Machine-learning estimates, not calculations

Pd(001) on Si-terminated A15-type Mo<sub>3</sub>Si(110) / surrogate r2SCAN+rVV10 (remark: this method has passed no lab check, and failed one on pairs that react) / ideal work of separation: 4.3 J m⁻²
P6<sub>3</sub>/mmc Ho(10-11) covered by P6<sub>3</sub>/mmc Ti<sub>2</sub>AlN(0001) / surrogate r2SCAN+rVV10 / ideal work of separation: 3.1 J m⁻²
I4/mmm Ca4Sb2O(001) on P21/c HfO2(11-1) / surrogate r2SCAN+rVV10 / ideal work of separation: 0.7 J m⁻²
P-3m1 TiSe<sub>2</sub>(0001) covered by P6<sub>3</sub>/mmc Hf<sub>2</sub>S(0001) / surrogate r2SCAN+rVV10 / ideal work of separation: 2.6 J m⁻²
P6<sub>3</sub>mc ZnS(0001)A [4H polytype] covered by P6<sub>3</sub>/mmc Ti<sub>2</sub>AlN(0001) / surrogate r2SCAN+rVV10 (remark: this method failed a lab check: work of separation) / ideal work of separation: 2.2 J m⁻²
P6/mmm MgB<sub>2</sub>(0001) covered by I4/mmm ZrAl<sub>3</sub>(101) / surrogate r2SCAN+rVV10 / ideal work of separation: 4.9 J m⁻²
R-3c Al<sub>2</sub>O<sub>3</sub>(0001) covered by Im-3m Ta(111) / surrogate r2SCAN+rVV10 (remark: this method failed a lab check: work of separation) / ideal work of separation: 3.4 J m⁻²
R-3m Bi(01-12) covered by Pm-3m YPd<sub>3</sub>(111) / surrogate r2SCAN+rVV10 / ideal work of separation: 1.9 J m⁻²
Pnnm PtGe<sub>2</sub>(101) covered by P4/mbm Mo<sub>3</sub>B<sub>2</sub>(100) / surrogate r2SCAN+rVV10 / ideal work of separation: 3.7 J m⁻²
Cmc21 Gd3GaO6(110) on I41/amd TiO2(101) / surrogate r2SCAN+rVV10 / ideal work of separation: 1.6 J m⁻²
Fm-3m ScS(100) covered by P4/nmm InBi(001) / surrogate r2SCAN+rVV10 / ideal work of separation: 0.5 J m⁻²
Fm-3m LuN(100) on P21/c ZrO2(11-1) / surrogate r2SCAN+rVV10 / ideal work of separation: 1.2 J m⁻²
Sr(111) on FeB-type HfSi(111) / surrogate r2SCAN+rVV10 (remark: this method has passed no lab check, and failed one on pairs that react) / ideal work of separation: 1.6 J m⁻²
P42/mnm IrO2(101) on P212121 BeO2H2(001) / surrogate r2SCAN+rVV10 (remark: this method failed a lab check: work of separation) / ideal work of separation: 1.6 J m⁻²
P6/mmm TaB2(10-11) on R-3m PdCoO2(01-12) / surrogate r2SCAN+rVV10 / ideal work of separation: 2.2 J m⁻²
R-3m CaCN<sub>2</sub>(01-12) covered by Fdd2 Y<sub>3</sub>Ge<sub>5</sub>(010) / surrogate r2SCAN+rVV10 (remark: this method failed a lab check: work of separation) / ideal work of separation: 0.8 J m⁻²
Fm-3m Ac(111) on Fm-3m Pt(110) / surrogate r2SCAN+rVV10 / ideal work of separation: 4.7 J m⁻²
I4/m Nb4N5(001) on Pnma Sr3GeO(010) / surrogate r2SCAN+rVV10 (remark: this method failed a lab check: work of separation) / ideal work of separation: 1.8 J m⁻²
Pm-3m TmAu(110) covered by Pm-3m CoAl(110) / surrogate r2SCAN+rVV10 / ideal work of separation: 3 J m⁻²
Fd-3m LaNi<sub>2</sub>(100) covered by P6/mmm LaGa<sub>2</sub>(0001) / surrogate r2SCAN+rVV10 / ideal work of separation: 2.8 J m⁻²
Pnma SrGd<sub>2</sub>O<sub>4</sub>(001) covered by Fd-3m LaMg<sub>2</sub>(110) / surrogate r2SCAN+rVV10 (remark: this method failed a lab check: work of separation) / ideal work of separation: 1.6 J m⁻²
P6<sub>3</sub>/mmc Hf(10-11) covered by P6<sub>3</sub>/mmc Pm(0001) / surrogate r2SCAN+rVV10 / ideal work of separation: 2.7 J m⁻²
P2<sub>1</sub>2<sub>1</sub>2 Pd<sub>7</sub>Se<sub>4</sub>(110) covered by Im-3m Nb(110) / surrogate r2SCAN+rVV10 / ideal work of separation: 3.8 J m⁻²
Fm-3m Ca(100) on Fm-3m NaBr(100) / surrogate r2SCAN+rVV10 (remark: this method failed a lab check: work of separation) / ideal work of separation: 0.2 J m⁻²
R32 Ni<sub>3</sub>Se<sub>2</sub>(10-11) covered by Pm-3m HoHg(100) / surrogate r2SCAN+rVV10 / ideal work of separation: 2.8 J m⁻²
Fm-3m Na<sub>2</sub>S(110) covered by I-42d AgAlTe<sub>2</sub>(101) / surrogate r2SCAN+rVV10 / ideal work of separation: 0.6 J m⁻²
Fm-3m YP(100) on Pm-3m LaZn(100) / surrogate r2SCAN+rVV10 / ideal work of separation: 1.4 J m⁻²
Co(0001) on rock salt-type LiCl(001) / surrogate r2SCAN+rVV10 (remark: this method failed a lab check: a work of adhesion's change between two substrates) / ideal work of separation: 0.4 J m⁻²
I41/amd HfSiO4(101) on Fm-3m CdF2(111) / surrogate r2SCAN+rVV10 / ideal work of separation: 1.2 J m⁻²
Fm-3m Cu(110) covered by R-3m PdCoO<sub>2</sub>(01-12) / surrogate r2SCAN+rVV10 / ideal work of separation: 2.1 J m⁻²
Pm-3m ScF<sub>3</sub>(100) covered by Pm-3m RuAl(100) / surrogate r2SCAN+rVV10 (remark: this method failed a lab check: work of separation) / ideal work of separation: 0.8 J m⁻²
R-3m RbTbSe<sub>2</sub>(0001) covered by F-43m GaSb(111)B / surrogate r2SCAN+rVV10 / ideal work of separation: 0.5 J m⁻²